Q: What does ML-r2SCAN with HSE06 band edges give for GaN(0001) covered by ScAg (remark: this method failed a lab check)?
A: The electron barrier is 0.9 eV.

Task: estimate the ML-r2SCAN and r2SCAN+rVV10 result for GaNbWO6 [P2_1, no. 4].
Answer: static permittivity 36

Q: What does ML-r²SCAN give for LiInO [P-3m1, no. 164]?
A: The shear modulus is 28 GPa.

Q: What does ML-r²SCAN give for the (0001) BaNbVO6 surface [P3, no. 143] (from the bulk band edges)?
A: The ionization potential is 4.8 eV.